Ra₈Mo₄O₁₇ in Cm by ML-HSE → predicted band-gap energy 1.28 eV
BiO(NO₃) in Pcca by ML-HSE → predicted band-gap energy 4.04 eV
SbAsSe₄ in P2₁/c by ML-HSE → predicted band-gap energy 1.53 eV
Na2Sr3P2O9 in R32 by ML-HSE → predicted band-gap energy 6.13 eV
Bi₃SbO₇ in P1 by ML-HSE → predicted band-gap energy 3.37 eV
CaZn3O(VO4)3 in P21/m by ML-HSE → predicted band-gap energy 1.36 eV
As₂Se₅ in P2₁/c by ML-HSE → predicted band-gap energy 2.01 eV
Y₆MgS₈ in P3̄ by ML-HSE → predicted band-gap energy 0.00 eV
BaPo in Pbca by ML-DD-r2SCANH with spin-orbit coupling → predicted band-gap energy 2.20 eV
K₃Mg₂SbTe₂S₄ in C2 by ML-HSE → predicted band-gap energy 2.03 eV
LiLaBr6 in P-31m by ML-HSE → predicted band-gap energy 2.58 eV
Rb₄TiSiAg₄S₈ in P3m1 by ML-HSE → predicted band-gap energy 2.25 eV
CsLiPbSe₂ in C2/m by ML-GW (G0W0 from r2SCAN) → predicted band-gap energy 2.65 eV
CaCrO₄·H₂O in Pbca by ML-DD-RSH-CAM with spin-orbit coupling → predicted band-gap energy 6.53 eV
Cs₄InBr₅ in I4 by ML-HSE → predicted band-gap energy 4.02 eV
C₁₂H₁₄As₂MoS in P1̄ by ML-HSE → predicted band-gap energy 2.25 eV
RaCO₃ in Pnma by ML-HSE → predicted band-gap energy 5.99 eV
Pd₂TeO₆ in P4₂/mnm by ML-HSE → predicted band-gap energy 0.26 eV
CaCO₃ in Pnma by an ML model of an optimally tuned hybrid with spin-orbit coupling → predicted band-gap energy 8.67 eV
Zn2S3 in C2/m by ML-HSE → predicted band-gap energy 2.15 eV
Mg₆In₂Hg₄S₁₃ in I4̄ by ML-HSE → predicted band-gap energy 2.55 eV
CrPt₂O₄ in P1̄ by ML-HSE → predicted band-gap energy 0.00 eV
HfO(OH) in P21/m by ML-HSE → predicted band-gap energy 3.49 eV
NaCaO₂ in Cmme by ML-HSE → predicted band-gap energy 4.71 eV
C₂₄H₂₄V₂O₈ in P1̄ by ML-HSE → predicted band-gap energy 3.24 eV
Y2SiBr2 in R-3m by ML-HSE06+D3 → predicted band-gap energy 0.45 eV
CsLi₂VCl₈ in P1̄ by ML-HSE → predicted band-gap energy 1.53 eV
Ra₈CuPRh₂Cl₉ in C2/m by ML-HSE → predicted band-gap energy 0.64 eV
RuBeGe in Fdd2 by ML-G0W0 with spin-orbit coupling → predicted band-gap energy 0.72 eV
Y₃AsO₇ in Cmcm by ML-HSE → predicted band-gap energy 4.59 eV
Ta₂TiGa₂B₆ in P4₂/mmc by ML-HSE → predicted band-gap energy 0.00 eV
MgHfI₆ in P3̄1c by ML-HSE → predicted band-gap energy 3.00 eV